Surrogate-model predictions

Crystal	Space group	Case	Theory	Result
SiO2	-	diffusing Fe interstitials with charge 0, α-quartz	estimated HSE06	energy barrier for diffusion (excluding formation) 0.24 eV
SiGe, ordered as zinc blende (the real alloy is random)	-	Ta interstitial in the -1 charge state	ML-HSE06	migration enthalpy 1.98 eV
β-Ga$_{2}$O$_{3}$	C2/m, No. 12	interstitial vanadium diffusion, +5 charge state	ML-estimated DFT-r2SCAN	migration barrier 1.14 eV
Y2O3	Ia-3	W on the Y site paired with a Y vacancy with charge 0, bixbyite	ML-predicted r2SCAN	migration barrier 3.29 eV
InGaZnO4	P2/m	cobalt migration by the interstitial mechanism, ordered crystalline, charge +3	estimated HSE06	migration barrier 1.3 eV
Rh	Fm-3m	He(i), fcc	ML-predicted r2SCAN	rate-limiting migration barrier 0.29 eV
TiO2	I41/amd	interstitial rhenium diffusion, anatase, charge +2	ML-r2SCAN	kinetic barrier to long-range diffusion 1.7 eV
SiC	P63mc	0 state of substitutional Cl on the C sublattice diffusing with a C vacancy, 4H	surrogate HSE06	activation energy for migration 3.64 eV
θ-Al2O3	-	Pt on interstitial sites in the +1 charge state	ML-predicted r2SCAN	migration energy 0.64 eV
rock-salt MgO	-	interstitial He atom [+2]	estimated HSE06	rate-limiting migration barrier 1.04 eV
HfO2	Pca21	In_i(+1), polar orthorhombic	surrogate HSE06	rate-limiting migration barrier 1.78 eV
BN	-	Cr interstitial in charge state 0, hexagonal	estimated HSE06	migration barrier 0.21 eV
zinc-blende ZnTe	-	Fe_Zn–V_Zn complex in charge state -3	surrogate HSE06	energy barrier for diffusion (excluding formation) 1.33 eV
Y3Al5O12	Ia-3d	+3 state of W on interstitial sites, garnet	ML-estimated r2SCAN	migration barrier 1.51 eV
litharge-type SnO	-	La in interstitial configuration in charge state +3	estimated r2SCAN	migration barrier 1.06 eV
Ru	-	Sb on the Ru site paired with a Ru vacancy, hcp	ML-predicted r2SCAN	migration energy 2.43 eV
GaAs	F-43m	interstitial Ni atom [+2], zinc-blende	estimated HSE06	hopping barrier for long-range diffusion 0.72 eV
bixbyite Sc2O3	-	interstitially diffusing Hf in the +4 charge state	ML-r2SCAN	kinetic barrier to long-range diffusion 2.37 eV
ZrSiO4	-	La atom at an interstitial site carrying total charge +3, zircon-type	surrogate r2SCAN	diffusion barrier 1.59 eV
ZnSe	F-43m	mobile interstitial Ga with charge +3, zinc-blende	ML-r2SCAN	migration enthalpy 1.2 eV
Hf0.5Zr0.5O2 in hafnia's polar orthorhombic form, with Hf and Zr in alternate (001) planes	-	Fe on interstitial sites [+2]	ML-predicted r2SCAN	long-range migration barrier 2.59 eV
Ti	P63/mmc	vacancy-assisted As on Ti sites (with V_Ti), hcp	ML-r2SCAN	hopping barrier for long-range diffusion 0.97 eV
AlAs	F-43m	Cl hopping via vacancies, zinc-blende, on As's site, paired with a vacancy of As, charge -1	surrogate r2SCAN	diffusion barrier 3.17 eV
GaP	-	Au(i) with charge +1, zinc-blende	surrogate r2SCAN	diffusion barrier 0.52 eV
ZnO	-	Co_int [0], wurtzite	surrogate HSE06	diffusion barrier 0.47 eV
CdTe	F-43m	0 state of mobile interstitial Si, zinc-blende	ML-predicted HSE06	migration energy 0.57 eV
rutile SnO2	-	vacancy-mediated Fe_Sn (V_Sn partner) [-3]	estimated r2SCAN	migration barrier 2.93 eV
ZnS	F-43m	interstitial Zr atom with charge +2, zinc-blende	surrogate r2SCAN	kinetic barrier to long-range diffusion 1.3 eV
Ag	Fm-3m	F_Ag-V_Ag pair, fcc	ML-estimated r2SCAN	hopping barrier for long-range diffusion 0.51 eV
YOF	-	Fe_int(+3), rhombohedral	surrogate r2SCAN	long-range migration barrier 2.19 eV
WSe2	-	Nb interstitial [-1], bulk 2H	ML-estimated r2SCAN	kinetic barrier to long-range diffusion 1.64 eV
quartz-type GeO2	-	mobile interstitial I [-1]	ML-r2SCAN	kinetic barrier to long-range diffusion 0.36 eV